Surrogate-model predictions

Task: estimate the surrogate r2SCAN+rVV10 result for an AgLaOS (001)/ZrSiO₄ (110) junction.
Answer: work of interfacial separation 0.57 J m⁻²

Q: What does surrogate r2SCAN+rVV10 give for a tetragonal HfO₂ (001)/NiSi₃P₄ (100) junction?
A: The work of interfacial separation is 1.14 J m⁻².

Task: estimate the surrogate r2SCAN+rVV10 result for an YB₄ (100)/Bi₂Se₃ (0001) junction (remark: this method failed a lab check: work of separation).
Answer: work of interfacial separation 1.78 J m⁻²

Q: What does surrogate r2SCAN+rVV10 give for a film of Tl (0001) on RhSi (001) (FeSi type) (remark: this method has passed no lab check, and failed one on pairs that react)?
A: The work of separation (WoS) is 1.47 J m⁻².

Task: estimate the surrogate r2SCAN+rVV10 result for a CoF₂ (101)/Te (101̄0) junction.
Answer: work of interfacial separation 0.31 J m⁻²

Q: What does surrogate r2SCAN+rVV10 give for a Rb₂CaH₄ (001)/BP (110) junction?
A: The work of interfacial separation is 0.39 J m⁻².

Task: estimate the surrogate r2SCAN+rVV10 result for P63/mmc Er(0001) on Pm-3m VTc(110).
Answer: work of interfacial separation 3.72 J m⁻²

Q: What does surrogate r2SCAN+rVV10 give for a film of CuPd (110) on PbO (001) (litharge type) (remark: this method failed a lab check: a work of adhesion's change between two substrates)?
A: The work of separation (WoS) is 1.14 J m⁻².

Q: What does surrogate r2SCAN+rVV10 give for a CoAl (110)/RbHoSe₂ (101̄1) junction (remark: this method failed a lab check: work of separation)?
A: The work of interfacial separation is 0.82 J m⁻².

Q: What does surrogate r2SCAN+rVV10 give for P63/m Nb3S4(10-10) on Pm-3m ScPt3(110)?
A: The work of interfacial separation is 2.43 J m⁻².

Q: What does surrogate r2SCAN+rVV10 give for a WN (101̄0)/SrHfO₃ (001) junction (remark: this method failed a lab check: work of separation)?
A: The work of interfacial separation is 1.4 J m⁻².

Task: estimate the surrogate r2SCAN+rVV10 result for a film of Sr (001) on CaZrO₃ (001) (orthorhombic perovskite type) (remark: this method failed a lab check: a work of adhesion's change between two substrates).
Answer: work of separation (WoS) 0.77 J m⁻²

Task: estimate the surrogate r2SCAN+rVV10 result for Im-3m Ta(111) on C2/m Pt3Si(11-1).
Answer: work of interfacial separation 5.06 J m⁻²

Q: What does surrogate r2SCAN+rVV10 give for a fcc Co (111)/ZnPtF₆ (011̄2) junction (remark: this method failed a lab check: work of separation)?
A: The work of interfacial separation is 0.94 J m⁻².

Task: estimate the surrogate r2SCAN+rVV10 result for a SrS (100)/BaSe (100) junction.
Answer: work of interfacial separation 0.36 J m⁻²

Q: What does surrogate r2SCAN+rVV10 give for a SrSn (001)/TiGe₂ (111) junction?
A: The work of interfacial separation is 1.27 J m⁻².

Task: estimate the surrogate r2SCAN+rVV10 result for Cmcm CaAg(001) on Fd-3m LaPt2(110).
Answer: work of interfacial separation 2.23 J m⁻²

Q: What does surrogate r2SCAN+rVV10 give for an YGe₃ (010)/SrHg (100) junction?
A: The work of interfacial separation is 2.32 J m⁻².

Q: What does surrogate r2SCAN+rVV10 give for a Ba₃SnO (100)/ScAs (100) junction?
A: The work of interfacial separation is 1.21 J m⁻².

Task: estimate the surrogate r2SCAN+rVV10 result for Pm-3m Ti3AlN(110) on Fm-3m VH2(110).
Answer: work of interfacial separation 4.9 J m⁻²

Task: estimate the surrogate r2SCAN+rVV10 result for Pnma Bi2S3(100) on Pnma LaGaO3(001).
Answer: work of interfacial separation 0.73 J m⁻²

Task: estimate the surrogate r2SCAN+rVV10 result for a Zr₅Si₃ (101̄0)/Ni₃S₂ (011̄2) junction.
Answer: work of interfacial separation 4.11 J m⁻²

Q: What does surrogate r2SCAN+rVV10 give for a CoSi (111)/Ti₃AlC (111) junction?
A: The work of interfacial separation is 5.12 J m⁻².

Q: What does surrogate r2SCAN+rVV10 give for I4/m Ba2CaWO6(001) on R-3m KPrS2(10-14)?
A: The work of interfacial separation is 1.12 J m⁻².